| crystal | symmetry | method | result |
|---|---|---|---|
| Ra2Bi7O4F17 | C2/m | ML-r2SCAN shifted to the HSE06 gap | birefringence at long wavelengths 0.047 |
| Y2IrPtIn4 | Amm2 | ML-r²SCAN | density 9.8 g/cm³ |
| ThFeC | P42/mmc | ML-r²SCAN | magnetisation 0.000 T |
| HfMoAl6 | P4/mmm | ML-r²SCAN | lowest plasmon 17.4 eV |
| C8H10LuRbO10 | P-1 | ML-r2SCAN+rVV10 | elastic constant (C13) 22 GPa |
| Cu2CoAlO4 | P-3m1 | ML-HSE06 | estimated least direct gap 3.16 eV |
| RbPN2 | C2/c | ML-r2SCAN shifted to the HSE06 gap | refractive index at 589 nm 1.84 |
| Y2Fe2B2N | C2/m | ML-r²SCAN | cohesive energy 5.64 eV/atom |